Predictions of a model fitted to DFT for materials that may not exist

[an ML model of the study of a defect (r2SCAN, against HSE06's band edges)] CdZnSi2P4 in No. 82, Co interstitial defect (remark: further charges may be stable): mid-gap defect formation energy in the most favourable chemical-potential limit = 2.47 eV
[ML-r2SCAN with HSE06 band edges] Y2ZnS4 in No. 62, Sc on the Zn site, at the allowed chemical potentials that minimize its formation energy (remark: further charges may be stable): defect formation energy with EF halfway between the VBM and CBM = 0.20 eV